Estimated by a model fitted to DFT

crystal & method & remark & work of separation [J/m^2] \\
\hline
film of orthorhombic Pd$_3$Te$_2$ (010) on rock-salt MgO (100) & surrogate r2SCAN+rVV10 & this method failed a lab check: work of separation & 0.67 \\
film of chalcopyrite CaGeN$_2$ (110) on rhombohedral TlBiTe$_2$ (0001) & surrogate r2SCAN+rVV10 & - & 0.38 \\
film of cubic LaSb (100) on hexagonal Nb$_3$Se$_4$ (10$\bar{1}$0) & surrogate r2SCAN+rVV10 & - & 1.05 \\
film of zircon-type YVO$_4$ (110) on cubic CuI (110) & surrogate r2SCAN+rVV10 & - & 0.31 \\
film of cubic YZn (111) on orthorhombic HfSi$_2$ (010) & surrogate r2SCAN+rVV10 & - & 2.85 \\
film of perovskite CaSnO$_3$ (010) on orthorhombic SrHfO$_3$ (101) & surrogate r2SCAN+rVV10 & - & 3.17 \\
film of orthorhombic InGaN$_2$ (100) [wurtzite (11-20)] on orthorhombic In$_4$Se$_3$ (100) & surrogate r2SCAN+rVV10 & - & 1.53 \\
F-43m GaAs(100) on P-43m Cu3TaTe4(100) & surrogate r2SCAN+rVV10 & - & 0.84 \\
film of tetragonal TeO$_2$ (101) on trigonal SrMg$_2$Sb$_2$ (10$\bar{1}$1) & surrogate r2SCAN+rVV10 & - & 0.92 \\
film of B2 TbMg (110) on tetragonal CuGaSe$_2$ (110) & surrogate r2SCAN+rVV10 & this method failed a lab check: work of separation & 1.98 \\
film of sodalite-type Ca$_4$Al$_6$O$_{13}$ (100) on cubic PbSe (100) & surrogate r2SCAN+rVV10 & - & 0.72 \\
film of cubic LaPd$_3$ (110) on fcc Co (111) & surrogate r2SCAN+rVV10 & - & 3.01 \\
Cmcm NbB(001) on F-43m CuI(110) & surrogate r2SCAN+rVV10 & this method failed a lab check: work of separation & 1.74 \\
film of body-centered tetragonal In (110) on rhombohedral RbTbSe$_2$ (10$\bar{1}$1) & surrogate r2SCAN+rVV10 & this method failed a lab check: work of separation & 0.4 \\
Im-3m Cr(110) on Fd-3m MgAl2O4(110) & surrogate r2SCAN+rVV10 & this method failed a lab check: work of separation & 1.85 \\
film of cubic BaNbO$_3$ (100) on TiSi$_2$ (010) [Cmcm] & surrogate r2SCAN+rVV10 & - & 2.38 \\